# A fitted model's guesses for known or invented materials (not calculations)

According to ML-DFT (r2SCAN), triclinic CaLi6B4O10 [No. 2] has a mean phonon frequency of 541 cm-1.
According to ML-r²SCAN+rVV10, rhombohedral potassium sulfide (K7S10) [No. 155] has a mean phonon frequency of 169 cm-1.
At the ML-DFT (r2SCAN) level, Ba3ZrMo2O9 [P-3m1] shows a mean phonon frequency of 298 cm-1.
According to ML-r²SCAN+rVV10, rhombohedral potassium erbium sulfide (KErS2) [No. 166] has a mean phonon frequency of 175 cm-1.
According to ML-r²SCAN+rVV10, orthorhombic barium lanthanum indium telluride (Ba2LaInTe5) [No. 36] has a mean phonon frequency of 90 cm-1.
At the ML-DFT (r2SCAN) level, RbMg2(BO3)Br2 [I-4m2] shows a mean phonon frequency of 365 cm-1.
At the ML-r²SCAN+rVV10 level, hexagonal hafnium manganese phosphide (HfMnP) [No. 189] shows a mean phonon frequency of 227 cm-1.
According to ML-DFT (r2SCAN), monoclinic Mg6O5F [No. 12] has a mean phonon frequency of 369 cm-1.
At the ML-DFT (r2SCAN) level, orthorhombic LuNaC4O8 [No. 63] shows a mean phonon frequency of 590 cm-1.
According to ML-r²SCAN+rVV10, tetragonal Cs-Ca-Pa-Ga compound Cs12Ca2PaGa6 [No. 76] has a mean phonon frequency of 73.9 cm-1.
According to ML-DFT (r2SCAN), Sr4SnS5 [I4] has a mean phonon frequency of 152 cm-1.
At the ML-DFT (r2SCAN) level, triclinic barium zinc oxide (Ba35ZnO36) [No. 1] shows a mean phonon frequency of 174 cm-1.
According to ML-DFT (r2SCAN), cubic strontium silver fluoride (Sr4Ag3F12) [No. 204] has a mean phonon frequency of 181 cm-1.
According to ML-DFT (r2SCAN), monoclinic AuAg2PO4 [No. 11] has a mean phonon frequency of 358 cm-1.
At the ML-r²SCAN+rVV10 level, triclinic C28H34CoN4O12 [No. 2] shows a mean phonon frequency of 1122 cm-1.
At the ML-DFT (r2SCAN) level, cubic CrLi3O4F [No. 215] shows a mean phonon frequency of 407 cm-1.
According to ML-DFT (r2SCAN), monoclinic Er2Na2B2TeO10 [No. 14] has a mean phonon frequency of 445 cm-1.
According to ML-r²SCAN+rVV10, SnTe2 [C2/m] has a mean phonon frequency of 90 cm-1.
According to ML-DFT (r2SCAN), monoclinic sodium aluminum tungstate [No. 15] has a mean phonon frequency of 400 cm-1.
According to ML-r²SCAN+U, trigonal rubidium indium molybdenum oxide (RbInMo3O8) [No. 156] has a mean phonon frequency of 370 cm-1.
According to ML-DFT (r2SCAN), Ti6Co16Ge7 [Fm-3m] has a mean phonon frequency of 212 cm-1.
According to ML-r²SCAN+rVV10, LiB2N2H11 [P21/c] has a mean phonon frequency of 1122 cm-1.
At the ML-DFT (r2SCAN) level, monoclinic aluminum cobalt oxide (AlCo3O6) [No. 12] shows a mean phonon frequency of 472 cm-1.
According to ML-r²SCAN+rVV10, orthorhombic Ba2AsInSe5 [No. 36] has a mean phonon frequency of 115 cm-1.